compound	symmetry	system	theory	remark	result
Al₀.₇Y₀.₃O₁.₂₉Nb₀.₁₄/SiGe₃ insulator-semiconductor interface	-	-	ML-r²SCAN with hybrid band edges	a learned potential made the glass; this method failed a lab check	electron injection barrier 2.0 eV
tetragonal YPd₇Si₂	I4/mmm	-	ML-r²SCAN	-	shear modulus G 56 GPa
amorphous Al₀.₃₄Ta₀.₂₈Si₀.₁₉Ca₀.₁₉O₁.₆₅N₀.₀₉	-	-	ML-r²SCAN with HSE06's shift	a learned potential made the glass; this method failed a lab check	estimated E_Tauc 4.9 eV
NbSn	Pnma	(102) surface	ML-r²SCAN	-	surface energy 1.0 J/m2